# Learned estimates of DFT results for materials that may not exist (not first-principles results)

| crystal | symmetry | theory | cohesive energy [eV/atom] |
|---|---|---|---|
| InSi9Y2 | P4/mmm | ML-r²SCAN | 4.4 |
| LaAg2In2 | I4/mmm | ML-r²SCAN | 3.3 |
| CaAg2Bi11SbF44 | C2 | ML-r²SCAN | 3.7 |
| Al4Co3La2Pt | P-4m2 | ML-r²SCAN | 4.7 |
| Ir2Mo2OSc4Sn3Zn2 | C2/m | ML-r²SCAN | 4.9 |
| Al23GdGe5O48Ti | P1 | ML-r²SCAN | 6.2 |
| AgIn3La4 | P4/mmm | ML-r²SCAN | 3.8 |
| Au7Ga2I | I4/mmm | ML-r²SCAN | 3.2 |